crystal  symmetry  system  theory  median heat-carrier speed [km s⁻¹]
Ba3MnRu2O9  P-3m1  at 300 K  ML-r2SCAN+U  2.95
P2O5  P212121  at 300 K  ML-r²SCAN  3.31